Learned estimates of DFT results for known or invented materials (not simulated directly)

amorphous Sb74Ti26 oxide by an ML model of a learned potential -> mass density ρ$_{m}$ 4.39 g/cm^3
Y2MgGeTe4Se [C2/m] by ML-r2SCAN+rVV10 -> E$_{f}$ -1.22 eV atom⁻¹
TaON [P21/c], Co on Ta's site, in the growth that favours it most by ML-r2SCAN with HSE06 band edges (remark: further charges may be stable) -> formation energy with the Fermi level at midgap 5.26 eV
Ba$_{2}$Sr$_{3}$O$_{4}$F$_{2}$ [I4/mmm] by ML-r²SCAN -> E$_{f}$ -3.15 eV atom⁻¹
TaSe$_{2}$ bilayer (space group No. 160) by ML-r2SCAN+rVV10 (remark: this method failed a lab check) -> work of separation 0.359 J/m^2
AlSb/Al$_{0.125}$In$_{0.875}$As heterojunction, (001) orientation, at the in-plane lattice constant of InP by ML-HSE06 with spin–orbit coupling (remark: this method failed a lab check) -> conduction band offset (In$_{0.875}$Al$_{0.125}$As relative to AlSb) -0.88 eV
HfN(100) (Fm-3m) covered by Cu$_{2}$CdSiTe$_{4}$(001) (I-42m) by ML-r2SCAN+rVV10 (remark: this method failed a lab check) -> work of separation 1.32 J/m^2
ZnSr$_{3}$Ba$_{6}$ [P2$_{1}$/m] by ML-r²SCAN -> plasma frequency ω$_{p}$ 1.04 eV
Ga$_{2}$Zn$_{2}$P$_{2}$SeS [C2], for T = 300 K by ML-r2SCAN+rVV10 -> lattice thermal conductivity without isotope scattering 21.9 W/mK
Al$_{35}$N$_{36}$H$_{3}$ [P3m1], $\mathrm{N_{i}}$ defect by ML-DD-RSH-CAM (remark: further charges may be stable) -> donor level (0/+) above E$_{v}$ 2.49 eV
V$_{5}$Ho$_{4}$Y$_{6}$P$_{5}$O$_{40}$ [P2$_{1}$/c] by ML-HSE -> electronic contribution to the dielectric constant 3.38
C$_{17}$H$_{13}$CuF$_{2}$N$_{2}$O [P-1] by ML-HSE -> estimated E$_{g}$ 2.58 eV
ZnCu$_{2}$GeTeSe$_{3}$ [Cm], $\mathrm{Al_{Zn}}$ defect by ML-r2SCAN+rVV10 with HSE06 band edges (remark: further charges may be stable) -> donor level (0/+) above E$_{v}$ 0.65 eV
Sn9O14 [P2/c], O and Sn on each other's sites, charge: 0 by ML-r²SCAN -> energy cost of swapping two nearby atoms 7.73 eV
Fm-3m Rh2P(100) on C2/m Ca3V2O8(201) by ML-r2SCAN+rVV10 (remark: this method failed a lab check) -> work of separation 1.29 J/m^2
Al$_{2}$InAs$_{3}$ [Cc], (010) face by ML-r2SCAN+rVV10 -> ionization energy 5.49 eV
WBe$_{6}$Se$_{3}$S$_{7}$ [I-4m2] by ML-r²SCAN (remark: without LO-TO splitting) -> top zone-centre optical mode 627 cm⁻¹
4H-SiC/a-Zn$_{0.8}$Ti$_{0.2}$O$_{1.2}$ interface by ML-r2SCAN with hybrid band edges (remark: a learned potential made the glass; this method failed a lab check) -> conduction band offset (Zn$_{0.8}$Ti$_{0.2}$O$_{1.2}$ relative to 4H-SiC) -1.15 eV
Cs2K4Zn2O5 [C2/m] by ML-HSE -> estimated E$_{g}$ 3.14 eV
a-Al$_{2}$O$_{3}$ with a Sb$_{3}$Ru overlayer by ML-r²SCAN (remark: a learned potential made the glass) -> unrelaxed W$_{sep}$ 0.16 J/m^2
TaInO$_{4}$ [P2/c], In and Ta on each other's sites, charge: 0 by ML-r²SCAN -> energy cost of swapping two nearby atoms 1.47 eV
AlP$_{0.5}$As$_{0.5}$/GaAs heterojunction, (110) orientation, at the in-plane lattice constant of AlP$_{0.5}$Sb$_{0.5}$ by ML-HSE06 with spin–orbit coupling (remark: this method failed a lab check) -> conduction band offset (GaAs relative to AlAs$_{0.5}$P$_{0.5}$) -0.24 eV
Ca2MgNi2O8 [Pnnm] by ML-r2SCAN+U -> estimated E$_{g}$ 0.97 eV
TaPNCl7 [P21/c], neutral N vacancy, N-rich by ML-r2SCAN+rVV10 -> ΔE$_{f}$ 1.97 eV
Cu$_{3}$Fr$_{3}$As$_{2}$ [P-3] by ML-r2SCAN+rVV10 -> bulk modulus B$_{0}$ 19.7 GPa
P$_{4}$Se$_{3}$S$_{3}$ [P2$_{1}$] by ML-r2SCAN+rVV10 -> E$_{f}$ -0.08 eV atom⁻¹
two-layer CaPbF$_{4}$ by ML-r2SCAN+rVV10 (remark: this method failed a lab check) -> work of separation 0.363 J/m^2
monolayer MoSe$_{2}$/a-AlNO$_{3}$ interface by ML-r2SCAN with hybrid band edges (remark: a learned potential made the glass; this method failed a lab check) -> conduction band offset (AlNO$_{3}$ relative to MoSe$_{2}$) 1.21 eV
GaBa$_{2}$V$_{2}$ [Pm] by ML-r²SCAN -> E$_{f}$ 0.00 eV atom⁻¹
BeCo$_{2}$ [I4/mcm] by ML-GGA-PBEsol -> bulk modulus B$_{0}$ 214 GPa
LaRh$_{3}$ in contact with O-terminated diamond(111) by ML-r²SCAN -> interfacial energy γ -3.23 J/m^2
BaSi$_{2}$O$_{5}$(100) (Pnma)/NaI(100) (Fm-3m) heterojunction, coincidence cell 2 by ML-r2SCAN+rVV10 with HSE06 band edges -> valence band offset (BaSi$_{2}$O$_{5}$ relative to NaI) -1.88 eV